Machine-learning estimates, not calculations

## Pm-3m Ni3Si(100) on Fm-3m MgO(100)
estimated r2SCAN+rVV10 results
remark: this method failed a lab check: work of separation
interface separation energy: 1.1 J/m²

## tetragonal Ca2ZnN2(001) covered by orthorhombic Cu2SnTe3(010)
estimated r2SCAN+rVV10 results
remark: this method failed a lab check: work of separation
interface separation energy: 0.62 J/m²

## tetragonal potassium tetrachloroplatinate (100) covered by cubic germanium(111)
estimated r2SCAN+rVV10 results
interface separation energy: 0.31 J/m²

## hexagonal manganese telluride (0001) covered by hexagonal chromium aluminum carbide (0001)
estimated r2SCAN+rVV10 results
remark: this method failed a lab check: work of separation
interface separation energy: 2.09 J/m²

## P-Ti3AlC(111) covered by hexagonal titanium(0001)
estimated r2SCAN+rVV10 results
interface separation energy: 5.49 J/m²

## I4/m Ti5Te4(100) on Pnma Co2Si(100)
estimated r2SCAN+rVV10 results
interface separation energy: 2.74 J/m²

## hafnium carbide (001)/iridium(111) interface
estimated r2SCAN+rVV10 results
remark: this method has passed no lab check, and failed one on pairs that react
work of interfacial separation per unit area: 3.65 J/m²

## β-BaB2O4(11-20) covered by hexagonal yttrium disilicide (11-20)
estimated r2SCAN+rVV10 results
remark: this method failed a lab check: work of separation
interface separation energy: 1.21 J/m²

## cubic aluminum phosphide (110) covered by orthorhombic hafnium monosilicide (110)
estimated r2SCAN+rVV10 results
remark: this method failed a lab check: work of separation
interface separation energy: 1.71 J/m²

## Immm K2PtS2(001) on P42/mnm SnO2(100)
estimated r2SCAN+rVV10 results
interface separation energy: 0.61 J/m²

## TaN-terminated tungsten carbide-structured tantalum nitride (10−11)/tantalum(110) interface
estimated r2SCAN+rVV10 results
remark: this method has passed no lab check, and failed one on pairs that react
work of interfacial separation per unit area: 5.02 J/m²

## rhombohedral calcium carbonate (10-14) covered by L12 ThRh3(100)
estimated r2SCAN+rVV10 results
remark: this method failed a lab check: work of separation
interface separation energy: 0.84 J/m²

## Fd-3m Ge(100) on P21/c Pb2O3(10-1)
estimated r2SCAN+rVV10 results
interface separation energy: 1.9 J/m²

## P-3m1 CaI2(0001) on Fm-3m Cs2TeBr6(111)
estimated r2SCAN+rVV10 results
interface separation energy: 0.17 J/m²